According to ML-r2SCAN, LiSr2BiSe (P4/nmm, tetragonal) has a bulk modulus of 35.6 GPa. According to ML-r2SCAN, CsCd2AlTe4 (P3121, trigonal) has a predicted band gap of 1.91 eV. According to ML-r2SCAN, Th3NiSb8Pd (Pnnm) has a shear modulus of 40.4 GPa. At the ML-r2SCAN+rVV10 level, a neutral silver vacancy (VAg) in Ag2MnSiTeSe3 (P1, triclinic) (at the Ag-rich extreme) shows a formation energy of 0.43 eV. At the ML-r2SCAN+rVV10 level, CaCu2Zn3 (R3m, rhombohedral) shows a formation energy of -0.19 eV/atom. At the ML-r2SCAN+rVV10 level, Co(0001) on a W2B(101) (CuAl2 type) substrate (remark: this method failed a lab check) shows a work of separation of 4.86 J/m². At the ML-r2SCAN level, TiIr3 on diamond(110) shows an interface energy of 4.07 J/m². At the ML-r2SCAN+rVV10 level, GeB2S4 (R3m, rhombohedral) shows a predicted band gap of 1.67 eV.